1. amorphous Hf68Nb32 oxide: ML-r2SCAN+rVV10 (remark: a learned potential made the glass) formation energy relative to the pure elements -3.44 eV atom⁻¹
2. amorphous Al0.48B0.29Li0.23O1.27: ML-r2SCAN+rVV10 (remark: a learned potential made the glass) formation energy relative to the pure elements -2.88 eV atom⁻¹
3. amorphous C55Si24B14N7 at 3.048 g/cm³: ML-r2SCAN+rVV10 (remark: a learned potential made the glass) formation energy relative to the pure elements 0.23 eV atom⁻¹
4. amorphous As0.24Te0.31Se0.45: ML-r2SCAN+rVV10 (remark: a learned potential made the glass) formation energy relative to the pure elements 0.04 eV atom⁻¹
5. Ni0.63Fe0.21B0.16 glass: ML-DFT (r2SCAN) (remark: a learned potential made the glass) formation energy relative to the pure elements -0.02 eV atom⁻¹
6. amorphous Hf0.29Ga0.1Sb0.23Te0.38: ML-r2SCAN+rVV10 (remark: a learned potential made the glass) formation energy relative to the pure elements -0.42 eV atom⁻¹
7. Mg0.72Hf0.28 glass: ML-DFT (r2SCAN) (remark: a learned potential made the glass) formation energy relative to the pure elements 0.15 eV atom⁻¹
8. amorphous Co0.38Y0.2W0.19N0.23: ML-DFT (r2SCAN) (remark: a learned potential made the glass) formation energy relative to the pure elements -0.31 eV atom⁻¹
9. amorphous Si–C (93 at.% Si and 7 at.% C, mass density 2.349 g cm⁻³): ML-r2SCAN+rVV10 (remark: a learned potential made the glass) formation energy relative to the pure elements 0.28 eV atom⁻¹
10. amorphous Sb20S63Te17: ML-r2SCAN+rVV10 (remark: a learned potential made the glass) formation energy relative to the pure elements -0.02 eV atom⁻¹
11. Zr0.64Cu0.25Ni0.11 glass: ML-DFT (r2SCAN) (remark: a learned potential made the glass) formation energy relative to the pure elements -0.07 eV atom⁻¹
12. amorphous Si–B (67 at.% Si and 33 at.% B, mass density 2.424 g cm⁻³): ML-r2SCAN+rVV10 (remark: a learned potential made the glass) formation energy relative to the pure elements 0.31 eV atom⁻¹
13. amorphous C–H (51 at.% C and 49 at.% H, mass density 1.624 g cm⁻³): ML-r2SCAN+rVV10 (remark: a learned potential made the glass) formation energy relative to the pure elements 0.08 eV atom⁻¹
14. amorphous P0.08Te0.16Se0.76: ML-r2SCAN+rVV10 (remark: a learned potential made the glass) formation energy relative to the pure elements 0.09 eV atom⁻¹
15. amorphous Zr49N40P11: ML-DFT (r2SCAN) (remark: a learned potential made the glass) formation energy relative to the pure elements -1.47 eV atom⁻¹
16. amorphous H32Al30Y25Hf13 oxide: ML-r2SCAN+rVV10 (remark: a learned potential made the glass) formation energy relative to the pure elements -3.16 eV atom⁻¹
17. amorphous C53Si23N20H4 at 2.781 g/cm³: ML-r2SCAN+rVV10 (remark: a learned potential made the glass) formation energy relative to the pure elements -0.01 eV atom⁻¹
18. Ag0.79Ge0.15As0.06 glass: ML-r2SCAN+rVV10 (remark: a learned potential made the glass) formation energy relative to the pure elements 0.14 eV atom⁻¹
19. amorphous Na0.65Nb0.35O1.2: ML-r2SCAN+rVV10 (remark: a learned potential made the glass) formation energy relative to the pure elements -2.46 eV atom⁻¹
20. amorphous La0.31B0.69 (mass density 2.389 g cm⁻³): ML-r2SCAN+rVV10 (remark: a learned potential made the glass) formation energy relative to the pure elements -0.20 eV atom⁻¹
21. amorphous P–Se (25 at.% P and 75 at.% Se): ML-r2SCAN+rVV10 (remark: a learned potential made the glass) formation energy relative to the pure elements 0.03 eV atom⁻¹
22. amorphous Ge0.19Te0.14Se0.67: ML-r2SCAN+rVV10 (remark: a learned potential made the glass) formation energy relative to the pure elements -0.08 eV atom⁻¹
23. amorphous HfLaAlZrOxNy (Hf:La:Al:Zr = 37:31:25:7, O:N = 50:50): ML-r2SCAN+rVV10 (remark: a learned potential made the glass) formation energy relative to the pure elements -2.56 eV atom⁻¹
24. amorphous Y0.61Zr0.33Al0.06O1.665: ML-r2SCAN+rVV10 (remark: a learned potential made the glass) formation energy relative to the pure elements -3.76 eV atom⁻¹
25. amorphous Mg0.72In0.28O1.14: ML-r2SCAN+rVV10 (remark: a learned potential made the glass) formation energy relative to the pure elements -2.45 eV atom⁻¹
26. amorphous Al0.73B0.27O1.5: ML-r2SCAN+rVV10 (remark: a learned potential made the glass) formation energy relative to the pure elements -3.03 eV atom⁻¹
27. amorphous Si0.82Nb0.18O2.09: ML-r2SCAN+rVV10 (remark: a learned potential made the glass) formation energy relative to the pure elements -2.94 eV atom⁻¹
28. amorphous Hf0.67Zn0.17Zr0.16O1.83: ML-r2SCAN+rVV10 (remark: a learned potential made the glass) formation energy relative to the pure elements -3.47 eV atom⁻¹
29. amorphous W65Si21Y14: ML-DFT (r2SCAN) (remark: a learned potential made the glass) formation energy relative to the pure elements 0.14 eV atom⁻¹
30. amorphous Ta0.55Si0.38Hf0.07O2.275: ML-r2SCAN+rVV10 (remark: a learned potential made the glass) formation energy relative to the pure elements -3.04 eV atom⁻¹
31. amorphous Ta0.36Si0.26Ba0.22Zr0.16O1.96: ML-r2SCAN+rVV10 (remark: a learned potential made the glass) formation energy relative to the pure elements -3.23 eV atom⁻¹
32. amorphous Si0.39C0.21O0.03H0.37 (mass density 1.960 g cm⁻³): ML-r2SCAN+rVV10 (remark: a learned potential made the glass) formation energy relative to the pure elements -0.08 eV atom⁻¹